Estimated by a model fitted to DFT

Compound; Method; Remark; Result
Ac2O3 (0001) (P-3m1) covered by TiSe (10-10) (P63/mmc); ML-predicted r²SCAN+rVV10; this method failed a lab check: work of separation; ideal work of separation (W_sep) 1.04 J/m²
MgWO4 (010) (P2/c) covered by KPrTe2 (10-14) (R-3m); ML-predicted r²SCAN+rVV10; -; ideal work of separation (W_sep) 0.62 J/m²
RbHoSe2 (10-14) (R-3m) covered by RuO2 (100) (P42/mnm); ML-predicted r²SCAN+rVV10; this method failed a lab check: work of separation; ideal work of separation (W_sep) 0.96 J/m²
GaSb (110) (F-43m) covered by ZrSi2 (010) (Cmcm); ML-predicted r²SCAN+rVV10; this method failed a lab check: work of separation; ideal work of separation (W_sep) 1.88 J/m²
V3B2 (201) (P4/mbm) covered by MoO2 (100) (P42/mnm); ML-predicted r²SCAN+rVV10; -; ideal work of separation (W_sep) 3.15 J/m²
GaN (111)A (F-43m) covered by NdMg2 (111) (Fd-3m); ML-predicted r²SCAN+rVV10; this method failed a lab check: work of separation; ideal work of separation (W_sep) 3.37 J/m²
MgB9N (0001) (R-3m) covered by BeO (0001)B (P63mc); ML-predicted r²SCAN+rVV10; -; ideal work of separation (W_sep) 2.04 J/m²
YB12 (100) (Fm-3m) covered by Ir2Si (010) (Pnma); ML-predicted r²SCAN+rVV10; -; ideal work of separation (W_sep) 3.7 J/m²
Zn (0001) on a BaO (001) (rock salt type) substrate; ML-predicted r²SCAN+rVV10; this method failed a lab check: a work of adhesion's change between two substrates; separation work 0.82 J/m²
PdGe (011) (Pnma) covered by FeB (001) (Pnma); ML-predicted r²SCAN+rVV10; -; ideal work of separation (W_sep) 2.22 J/m²
CdSnP2 (110) (I-42d) covered by AlInP2 (112) (P-4m2) [zincblende (110)]; ML-predicted r²SCAN+rVV10; -; ideal work of separation (W_sep) 1.74 J/m²
Cd (0001) on a Sc-terminated ScB2 (11−21) (aluminium diboride type) substrate; ML-predicted r²SCAN+rVV10; this method has passed no lab check, and failed one on pairs that react; separation work 1.55 J/m²
Pm-3n V3Ge(111) on Fm-3m PtIn2(111); ML-predicted r²SCAN+rVV10; -; ideal work of separation (W_sep) 2.69 J/m²
Na (100) (Im-3m) covered by W2B (211) (I4/mcm); ML-predicted r²SCAN+rVV10; -; ideal work of separation (W_sep) 1.41 J/m²
Ti2AlN (0001) (P63/mmc) covered by Sc3InN (110) (Pm-3m); ML-predicted r²SCAN+rVV10; -; ideal work of separation (W_sep) 2.32 J/m²
Pd2Si (10-10) (P-62m) covered by Zr2Si (101) (I4/mcm); ML-predicted r²SCAN+rVV10; -; ideal work of separation (W_sep) 3.76 J/m²